crystal & symmetry & theory & lattice contribution to the static dielectric constant \\
\hline
monoclinic CsCrV2Se7 & P2/c, no. 13 & ML-r2SCAN+U and HSE06 & 4.6 \\
monoclinic K2MgCd2Br8 & P2, no. 3 & ML-r2SCAN and r2SCAN+rVV10 & 3.6 \\
Sm5Ru2O12 & C2/m & ML-r2SCAN and HSE06 & 11 \\
Ag2BeSnTe4 & I-42m & ML-r2SCAN and r2SCAN+rVV10 & 1.9 \\